A fitted model's guesses.

[ML-r²SCAN] TiHf7Pu14O44(50-1) slab [P1]: surface formation energy = 1.15 J/m^2
[ML-r²SCAN] Dy2HfC2(0001) slab [R-3m]: surface formation energy = 0.94 J/m^2
[ML-r²SCAN] Ag4Sb5Au3(10-10) slab [P-62m]: surface formation energy = 0.42 J/m^2
[ML-r2SCAN+U] BaPb2O2 [I41/amd], (001) surface: surface formation energy = 0.33 J/m^2
[ML-r2SCAN+rVV10] VRbF6(11-1) slab [C2/c]: surface formation energy = 0.19 J/m^2
[ML-r²SCAN] Sn2GeAs4(4-3-11) slab [R-3]: surface formation energy = 0.52 J/m^2
[ML-r²SCAN] Sc3Rh4Zn [R-3m], (10-11) surface: surface formation energy = 2.01 J/m^2
[ML-r²SCAN] InFe3V2(111) slab [P4/mmm]: surface formation energy = 2.01 J/m^2
[ML-r²SCAN] Mn3Ge2O10(001) slab [P-1]: surface formation energy = 1.06 J/m^2
[ML-r2SCAN+rVV10] Sn3Na4Se8(02-21) slab [R-3m]: surface formation energy = 0.38 J/m^2
[ML-r²SCAN] ZrTaAl2N2(110) slab [P4mm]: surface formation energy = 1.45 J/m^2
[ML-r2SCAN+rVV10] Co3Ge4(001) slab [I4/mmm]: surface formation energy = 1.47 J/m^2
[ML-r2SCAN+rVV10] Al16Rh7Y6(10-2) slab [P2_1/m]: surface formation energy = 1.79 J/m^2
[ML-r²SCAN] ZnPt3Ni2(221) slab [P4/mmm]: surface formation energy = 1.86 J/m^2
[ML-r2SCAN+rVV10] C5H4(100) slab [P1]: surface formation energy = 0.12 J/m^2
[ML-r²SCAN] Ti7O3N4(3-2-12) slab [R3]: surface formation energy = 1.53 J/m^2